These calculated values have been blurred a little, so none is exact

approximate HSE06 run on diamond cubic Si (Fd-3m), 1NN complex of interstitial C with the P_Si substitutional defect finished: fixed-charge binding energy for P_Si(+1) + C_i(-1) → P_Si–C_i(0) = 1.27 eV